# Output of a DFT surrogate for known or invented materials

| formula | functional | remark | mass density (ρ) [g/cm^3] |
|---|---|---|---|
| amorphous Si57Ge23Al20 oxide | ML-r²SCAN+rVV10 | a learned potential made the glass | 2.7 |